# Values estimated by a neural network

orthorhombic SiS2(010)/orthorhombic PbZrO3(001) junction; ML-r2SCAN+rVV10; minimum distance across the interface d_min: 2.99 Å